Machine-learning estimates, not calculations

crystal & space group & system & functional & result \\
\hline
zinc-blende CdTe & F-43m & Na on Cd's site next to interstitial C & ML-HSE06 hybrid DFT & binding energy of the complex (Na$_{\mathrm{Cd}}$[-1] + C$_{\mathrm{i}}$[0] ⇌ (Na$_{\mathrm{Cd}}$-C$_{\mathrm{i}}$)[-1], > 0 is attractive) 0.3 eV \\
diamond cubic Si & Fd-3m & Al on Si's site next to Ga on Si's site & estimated HSE06 hybrid DFT & binding energy of the complex (neutral defects, > 0 is attractive) 0.6 eV \\
alpha-quartz SiO2 & P3221 & F on O's site next to Re on Si's site & surrogate HSE06 hybrid DFT & binding energy of the complex (F$_{\mathrm{O}}$[-1] + Re$_{\mathrm{Si}}$[-1] ⇌ (F$_{\mathrm{O}}$-Re$_{\mathrm{Si}}$)[-2], > 0 is attractive) 0.66 eV \\
wurtzite AlN & - & beryllium-for-aluminum substitution next to a phosphorus-for-aluminum substitution & ML-HSE06 hybrid DFT & binding energy of the complex (Be$_{\mathrm{Al}}$[-1] + P$_{\mathrm{Al}}$[+2] ⇌ (Be$_{\mathrm{Al}}$-P$_{\mathrm{Al}}$)[+1], > 0 is attractive) 1.21 eV \\
zircon-type HfSiO$_4$ & - & boron-for-silicon substitution next to an iron-for-hafnium substitution & ML-HSE06 hybrid DFT & binding energy of the complex (B$_{\mathrm{Si}}$[0] + Fe$_{\mathrm{Hf}}$[+1] ⇌ (B$_{\mathrm{Si}}$-Fe$_{\mathrm{Hf}}$)[+1], > 0 is attractive) 0.65 eV \\
cubic Y2O3 & Ia-3 & Zn on Y's site next to interstitial K & ML-estimated HSE06 hybrid DFT & binding energy of the complex (Zn$_{\mathrm{Y}}$[+1] + K$_{\mathrm{i}}$[+1] ⇌ (Zn$_{\mathrm{Y}}$-K$_{\mathrm{i}}$)[+2], > 0 is attractive) 0.44 eV \\
bixbyite In$_2$O$_3$ & Ia$\bar{3}$, No. 206 & bromine-for-oxygen substitution next to a lutetium-for-indium substitution & ML-HSE06 hybrid DFT & binding energy of the complex (Br$_{\mathrm{O}}$[+3] + Lu$_{\mathrm{In}}$[0] ⇌ (Br$_{\mathrm{O}}$-Lu$_{\mathrm{In}}$)[+3], > 0 is attractive) 0.05 eV \\
hexagonal La$_2$O$_3$ & - & tantalum-for-lanthanum substitution next to carbon at an interstitial site & ML-predicted HSE06 hybrid DFT & binding energy of the complex (Ta$_{\mathrm{La}}$[-1] + C$_{\mathrm{i}}$[-2] ⇌ (Ta$_{\mathrm{La}}$-C$_{\mathrm{i}}$)[-3], > 0 is attractive) 1.31 eV \\
HfO2 & Pca21 & Na on Hf's site next to Zr on Hf's site & surrogate HSE06 hybrid DFT & binding energy of the complex (Na$_{\mathrm{Hf}}$[+1] + Zr$_{\mathrm{Hf}}$[0] ⇌ (Na$_{\mathrm{Hf}}$-Zr$_{\mathrm{Hf}}$)[+1], > 0 is attractive) 0 eV \\
alpha-GaN & - & silver-for-gallium substitution next to a gallium vacancy & ML-predicted HSE06 hybrid DFT & binding energy of the complex (Ag$_{\mathrm{Ga}}$[0] + V$_{\mathrm{Ga}}$[+1] ⇌ (Ag$_{\mathrm{Ga}}$-V$_{\mathrm{Ga}}$)[+1], > 0 is attractive) 1.96 eV \\
monoclinic ZrO$_2$ & P2$_1$/c, No. 14 & barium-for-zirconium substitution next to copper at an interstitial site & estimated HSE06 hybrid DFT & binding energy of the complex (neutral defects, > 0 is attractive) 4.95 eV \\
ZB GaAs & - & chlorine-for-arsenic substitution next to a tin-for-gallium substitution & ML-HSE06 hybrid DFT & binding energy of the complex (Cl$_{\mathrm{As}}$[0] + Sn$_{\mathrm{Ga}}$[+1] + 2 e⁻ ⇌ (Cl$_{\mathrm{As}}$-Sn$_{\mathrm{Ga}}$)[-1], > 0 is attractive) 0.69 eV \\
2H-WSe$_2$ & - & arsenic-for-selenium substitution next to a gallium-for-tungsten substitution & ML-estimated HSE06 hybrid DFT & binding energy of the complex (neutral defects, > 0 is attractive) 0.61 eV \\
3C-GaP & - & arsenic-for-phosphorus substitution next to a beryllium-for-gallium substitution & ML-predicted HSE06 hybrid DFT & binding energy of the complex (As$_{\mathrm{P}}$[0] + Be$_{\mathrm{Ga}}$[-1] + h⁺ ⇌ (As$_{\mathrm{P}}$-Be$_{\mathrm{Ga}}$)[0], > 0 is attractive) 0.13 eV \\
anatase TiO$_2$ & - & tantalum-for-titanium substitution next to nitrogen at an interstitial site & ML-estimated HSE06 hybrid DFT & binding energy of the complex (Ta$_{\mathrm{Ti}}$[+1] + N$_{\mathrm{i}}$[+1] ⇌ (Ta$_{\mathrm{Ti}}$-N$_{\mathrm{i}}$)[+2], > 0 is attractive) -0.06 eV \\
cubic CeO$_2$ & - & tungsten-for-cerium substitution next to vanadium at an interstitial site & surrogate HSE06 hybrid DFT & binding energy of the complex (W$_{\mathrm{Ce}}$[-1] + vanadium$_{\mathrm{i}}$[-1] ⇌ (W$_{\mathrm{Ce}}$-vanadium$_{\mathrm{i}}$)[-2], > 0 is attractive) 1.51 eV \\
MgO (magnesium oxide) & Fm$\bar{3}$m, No. 225 & lithium-for-magnesium substitution next to a nitrogen-for-oxygen substitution & ML-estimated HSE06 hybrid DFT & binding energy of the complex (E$_F$ at midgap, > 0 is attractive) -0.63 eV \\
Cu2O & Pn-3m & Cd on Cu's site next to interstitial Ni & ML-predicted HSE06 hybrid DFT & binding energy of the complex (Cd$_{\mathrm{Cu}}$[+1] + Ni$_{\mathrm{i}}$[+1] ⇌ (Cd$_{\mathrm{Cu}}$-Ni$_{\mathrm{i}}$)[+2], > 0 is attractive) -0.41 eV \\
argutite (GeO$_2$) & - & aluminum-for-germanium substitution next to a magnesium-for-germanium substitution & estimated HSE06 hybrid DFT & binding energy of the complex (E$_F$ at the CBM, > 0 is attractive) -0.84 eV \\
zinc-blende SiGe & - & platinum-for-germanium substitution next to fluorine at an interstitial site, atomically ordered alloy & estimated HSE06 hybrid DFT & binding energy of the complex (neutral defects, > 0 is attractive) 0.94 eV \\
β-Si$_3$N$_4$ & P6$_3$/m, No. 176 & barium-for-silicon substitution next to hydrogen at an interstitial site & ML-HSE06 hybrid DFT & binding energy of the complex (E$_F$ at the VBM, > 0 is attractive) 0.62 eV \\
α-SnO & P4/nmm & C on O's site next to interstitial K & estimated HSE06 hybrid DFT & binding energy of the complex (neutral defects, > 0 is attractive) 0.29 eV \\
4H-SiC & - & tellurium-for-carbon substitution next to oxygen at an interstitial site & ML-estimated HSE06 hybrid DFT & binding energy of the complex (Te$_{\mathrm{C}}$[0] + O$_{\mathrm{i}}$[0] ⇌ (Te$_{\mathrm{C}}$-O$_{\mathrm{i}}$)[0], > 0 is attractive) 2.1 eV \\
molybdenite (MoS$_2$) & P6$_3$/mmc, No. 194 & gallium-for-molybdenum substitution next to a nitrogen-for-sulfur substitution & ML-estimated HSE06 hybrid DFT & binding energy of the complex (Ga$_{\mathrm{Mo}}$[-1] + N$_{\mathrm{S}}$[0] ⇌ (Ga$_{\mathrm{Mo}}$-N$_{\mathrm{S}}$)[-1], > 0 is attractive) 0.21 eV \\